In place of calculations or measurements, all entries below give a machine-learned model's estimate of what the named method would yield. Some random noise has been added.

Property: segregation energy per dopant atom; system: As occupying one Si site at the Si(111) face beneath a layer of Nb₃Ge (remark: an idealized interface); ML-predicted DFT-r2SCAN value: -1.0 eV.
ML-predicted DFT-r2SCAN predicts the interface segregation energy (referenced to the dopant inside the semiconductor, negative if the best interface site attracts it) for Al occupying one Si site sitting between the Ti film and the Si(110) surface (remark: an idealized interface) to be -1.6 eV.
The ML-predicted DFT-HSE06 number for the binding energy (positive if they attract) (between neutral defects) of substitutional copper next to substitutional bromine (Cu_Si–Br_Si) in diamond cubic silicon (Fd3̄m) is 2.76 eV.
Q: What is the ML-predicted DFT-HSE06 association energy for neutral pair from neutral constituents (energy released on pairing) for a defect pair of a Ti interstitial and a H-on-Te substitution in zinc-blende ZnTe? A: about 1.8 eV.
ML-predicted DFT-HSE06 | the As–W complex (As(Si)–Wᵢ) in diamond cubic silicon (Fd3̄m, no. 227) | complex binding energy (positive if bound) for neutral defects | 0.59 eV
Using ML-predicted r2SCAN+rVV10, we find that the relaxed work of separation for rock salt-structured MgO(001) covered first with 0.13 ML of N and then with Ru(0001) (remark: this method failed a lab check: a work of adhesion's change between two substrates) is 0.8 J/m^2.
Note on the Hf_i defect at the interface between HfGe₂ and Si(001) (remark: an idealized interface): segregation energy with ML-predicted DFT-r2SCAN is -2.07 eV.
The ML-predicted DFT-r2SCAN functional places the dopant segregation energy (best interface site relative to the semiconductor interior, negative if the interface is preferred) for an extra H atom between lattice sites sitting between the LaSn₃ film and the Si(110) surface (remark: an idealized interface) at -1.66 eV.
At the ML-predicted DFT-r2SCAN level, the work of separation after relaxation for Sr(111)/N-terminated ε-Fe2N-structured Ta₂N(1̄21̄1) with B at an areal density of 9.8 nm^-2 between film and substrate (remark: not checked against measurements) is 3.2 J/m^2.
For the binding energy Eb for neutral defects (positive = bound) of the Clᵢ–Hᵢ pair in diamond cubic Si (Fd-3m, No. 227), ML-predicted DFT-HSE06 yields 1.24 eV.
The total complex binding energy (summed formation energies of the neutral constituents minus that of the neutral cluster) that ML-predicted DFT-HSE06 assigns to a vacancy whose nearest neighbours include one C and two In in diamond cubic silicon is 3.8 eV.
Modelling the vacancy-dopant cluster Te2Sn2V in silicon-I (remark: all defects neutral) with ML-predicted DFT-HSE06, one finds that the overall binding energy is 7.0 eV.
As for Ni(001) bonded to rutile-structured RuO₂(110) with 11.5 atoms/nm² of C in between (remark: not checked against measurements), the work of adhesion (energy per area to part the interface into relaxed surfaces, leaving the impurity where the energy is lower) with ML-predicted DFT-r2SCAN comes out at about 1.3 J/m^2.
The ML-predicted DFT-HSE06 data give the binding energy (positive if they attract) (between neutral defects) for a substitutional Cu impurity at the Ga site adjacent to a Ga vacancy defect in zincblende gallium antimonide as about -0.06 eV.
The entry for the Ru(0001)/Hf-terminated aluminium diboride-structured HfB₂(0001) stack with Al impurities at 6.7e14 cm⁻² between the layers (remark: not checked against measurements) records the ML-predicted DFT-r2SCAN relaxed work of separation (cost per unit area of detaching the film, with the impurity on the more favourable face) as about 3.02 J/m^2.
